Surrogate-model predictions

1. P63/mmc PtSb(10-11) on Immm V3B4(110): ML-r2SCAN+rVV10 work of separation 3.28 J/m²
2. Fm-3m YH2(110) on Cmcm CaPtO3(110): ML-r2SCAN+rVV10 (remark: this method failed a lab check: work of separation) work of separation 4.8 J/m²
3. tetragonal Nb3Si2 (110)/orthorhombic Sr2Ge (100): ML-r2SCAN+rVV10 (remark: this method failed a lab check: work of separation) work of separation 1.79 J/m²
4. trigonal MgI2 (0001)/tetragonal Sr4As2O (101): ML-r2SCAN+rVV10 work of separation 0.29 J/m²
5. orthorhombic TaB (010)/cubic Ge (110): ML-r2SCAN+rVV10 (remark: this method failed a lab check: work of separation) work of separation 4.09 J/m²
6. R-3m KPrTe2(0001) on R-3m LiRhO2(0001): ML-r2SCAN+rVV10 work of separation 0.9 J/m²
7. hexagonal WN (10-10)/rhombohedral NaLuS2 (0001): ML-r2SCAN+rVV10 (remark: this method failed a lab check: work of separation) work of separation 0.51 J/m²
8. Ru-terminated caesium chloride-type RuSi (111) with a Sc (0001) overlayer: ML-r2SCAN+rVV10 (remark: this method has passed no lab check, and failed one on pairs that react) work of separation 4.28 J/m²
9. R-3m CuGaO2(01-12) on Fm-3m AgCl(100): ML-r2SCAN+rVV10 work of separation 0.73 J/m²
10. hexagonal YSF (0001)/trigonal CaZn2As2 (0001): ML-r2SCAN+rVV10 work of separation 0.78 J/m²
11. hexagonal Re (0001)/cubic V3Sn (110): ML-r2SCAN+rVV10 work of separation 5.61 J/m²
12. cubic CoAl2O4 (100)/orthorhombic AlO2H (100): ML-r2SCAN+rVV10 work of separation 0.99 J/m²
13. Rh(001) on TiO2-ended BaTiO3(001) (cubic perovskite structure): ML-r2SCAN+rVV10 (remark: this method failed a lab check: a work of adhesion's change between two substrates) work of separation 1.87 J/m²
14. orthorhombic Pt3Ge2 (001)/orthorhombic AgCu2PS4 (010): ML-r2SCAN+rVV10 (remark: this method failed a lab check: work of separation) work of separation 0.6 J/m²
15. cubic LaRu2 (100)/cubic TiN (100): ML-r2SCAN+rVV10 work of separation 2.26 J/m²
16. tetragonal CuInSe2 (110)/cubic Li3NbO4 (110): ML-r2SCAN+rVV10 work of separation 0.63 J/m²
17. cubic Ir2P (100)/cubic Ag (100): ML-r2SCAN+rVV10 work of separation 3.07 J/m²
18. P63/mmc Cd(10-11) on P63/mcm Mn5Ge3(10-10): ML-r2SCAN+rVV10 work of separation 1.66 J/m²
19. hexagonal Mg (10-10)/cubic YAg (110): ML-r2SCAN+rVV10 work of separation 1.96 J/m²
20. sinoite-type Si2N2O (010) with a Cu (111) overlayer: ML-r2SCAN+rVV10 (remark: this method failed its lab check) work of separation 1.77 J/m²
21. cubic MgPd (111)/cubic TmTl (111): ML-r2SCAN+rVV10 work of separation 2.6 J/m²
22. cubic SrMg (100)/tetragonal Ta2Se (001): ML-r2SCAN+rVV10 work of separation 1.01 J/m²
23. cubic Ag (111)/orthorhombic Y4C5 (110): ML-r2SCAN+rVV10 work of separation 1.71 J/m²
24. tetragonal NbBO4 (110)/TiO2 (101) (I4_1/amd): ML-r2SCAN+rVV10 work of separation 0.56 J/m²
25. cubic SrTiO3 (110)/monoclinic BaTi2O5 (10-1): ML-r2SCAN+rVV10 work of separation 1.63 J/m²
26. cubic TmAu (111)/cubic Ni (111): ML-r2SCAN+rVV10 work of separation 3.25 J/m²
27. orthorhombic AlGaN2 (010) [wurtzite (10-10)]/tetragonal CsAuCl3 (112): ML-r2SCAN+rVV10 work of separation 0.49 J/m²
28. C2/c CaAl4O7(100) on R-3m KDyS2(10-14): ML-r2SCAN+rVV10 work of separation 0.82 J/m²
29. Pm-3m TbHg(111) on Fd-3m YNi2(111): ML-r2SCAN+rVV10 work of separation 3.55 J/m²
30. cubic LaTe (100)/SiC (100) (F-43m): ML-r2SCAN+rVV10 (remark: this method failed a lab check: work of separation) work of separation 3.58 J/m²
31. cubic MgCu2 (110)/cubic CuI (110): ML-r2SCAN+rVV10 (remark: this method failed a lab check: work of separation) work of separation 1.28 J/m²
32. Fdd2 Sr3As4(110) on C2/m GaTe(20-1): ML-r2SCAN+rVV10 work of separation 0.35 J/m²